Surrogate-model predictions for real and hypothetical materials (not calculations):

| compound | symmetry | system | theory | remark | result |
|---|---|---|---|---|---|
| amorphous Ga88Ta12 oxynitride with 5% N | - | - | ML-r2SCAN | a learned potential made the glass | estimated gap with tail states 3.2 eV |
| InAlP (68.75% In)/Hg0.5625Cd0.4375S0.875Te0.125 interface on a (001) Hg0.125Mg0.875Se substrate | - | - | ML-HSE06 with spin–orbit coupling | this method failed a lab check | valence band step from Hg0.5625Cd0.4375S0.875Te0.125 to In0.6875Al0.3125P 0.1 eV |
| melt-quenched amorphous ZrMgON (24.4 at.% Zr, 15.6 at.% Mg, 51 at.% O and 9 at.% N) | - | - | ML-r2SCAN | a learned potential made the glass | ε_s 21 |
| β-Al1.25In0.5Ga0.25O3/β-Al0.75In0.25GaO3 interface on a (001) β-Al0.75Ga1.25O3 substrate | - | - | an ML model of a dielectric-dependent hybrid with spin–orbit coupling | this method failed a lab check | valence band step from β-Al0.75In0.25GaO3 to β-Al1.25In0.5Ga0.25O3 0.0 eV |
| Ta2Si on c-BN(001) | - | - | ML-r2SCAN | - | interfacial energy γ 4.1 J/m2 |
| ScTa6Ge (scandium tantalum germanide) | Pmmm, #47 | (122) slab | ML-RPBE | - | RPBE E_ad(OH) -2.0 eV |
| melt-quenched amorphous lanthanum scandium tungsten oxide (La0.44Sc0.4W0.16O1.74) | - | - | ML-r2SCAN | a learned potential made the glass | ε_s 22 |
| Cr2MoS6 (chromium molybdenum sulfide) | P4_2/mnm, #136 | - | ML-r²SCAN, with HSE06's ε∞ | - | static dielectric constant κ 18 |
| In0.0625Al0.9375As0.5625P0.4375/In0.375Al0.5625Ga0.0625As on GaAs(001) | - | - | ML-HSE06 with spin–orbit coupling | this method failed a lab check | valence band step from In0.375Al0.5625Ga0.0625As to In0.0625Al0.9375As0.5625P0.4375 -0.5 eV |
| Na3CaZr2Si12Mo3 | P3m1 | - | ML-r²SCAN, quasi-harmonic to first order | - | mean linear thermal expansion coefficient at room temperature from r2SCAN 11 ppm/°C |
| monolayer SnS2 on Sb(01-12) | - | - | ML-r²SCAN+rVV10 | - | energy per unit area to separate the interface into unrelaxed slabs 0.3 J/m2 |
| melt-quenched amorphous SiSrBON (22.9 at.% Si, 11.8 at.% Sr, 4.7 at.% B, 52 at.% O and 8.5 at.% N) | - | - | ML-r²SCAN+rVV10 | a learned potential made the glass | per-atom formation energy -2.8 eV/atom |
| Ca6As5S | C2/m | (131) surface | ML-r2SCAN | - | work function 3.8 eV |
| Pt(111)/ML ZrNCl contact | - | - | ML-r²SCAN+rVV10 with HSE06 band edges | this method failed a lab check | n-type Schottky barrier height 0.6 eV |
| Li4MgGa2 intermetallic | R-3m, #166 | (0001) slab | ML-r²SCAN+rVV10 | - | work function 2.9 eV |
| Sc4Ni2S (scandium nickel sulfide) | C2/m, #12 | - | ML-r2SCAN | - | shear modulus G 35 GPa |